Estimates, from a fitted model

ML-estimated band gap [electron volts]
Eu2FeAsSe4.5S0.5 = 0.94
Cd3Ag2Te4 = 1.22
Sc0.01Al1.99S3 = 3.99
Cu1.9Ni0.1O = 2.39
Ba2Sr0.96Ca0.04P2O8 = 7.12
Na2O3Sn2 = 2.36
Te2AgGe2O12 = 2.78
Ca3.61Tm0.39Bi3 = 0.43
InAs0.77Sb0.23 = 0.21
NaNdO2 (R-3m, No. 166) = 5.15
Cs2Ca0.4Zn2.6S4 = 3.71
KTmZnTe3 = 1.74
ZrS0.24O1.76 (P-3m1) = 4.26
KPr0.08Bi0.92P2S6 = 2.33
HoNiSb0.6As0.4 = 0.16
Cs3Sb0.71Bi1.29Cl9 = 2.85
SrMgSiSe4 = 3.21
LaN0.95C0.05 = 1.26
Cs3NdAs2S8 = 2.39
Y3AlS6 = 3.09
Sm2CuS4 = 1.78
Sr2As2O7 = 4.81
Cd0.08Mn0.92Ga2Se4 = 2.52
Mn2PdSe4S2 = 0.99
Cu6Br2O5 = 1.52
SnSe0.3S0.7 = 1.02
CsSmGeS4 = 3.21
H1.9F0.1 = 12.81
Rb2AgPO0.1S3.9 (P-1, No. 2) = 2.61
K4ZrSe4 = 2.78
TlAsSe1.6S0.4 = 1.44
FeSb2Te0.94O0.06 = 0.30